Machine-learning estimates, not calculations

monoclinic HfO2, nearest-neighbor pair of Se on the O site and Nb in place of one Hf atom
functional: ML-estimated HSE06
fixed-charge binding energy (q = -1): 0.63 eV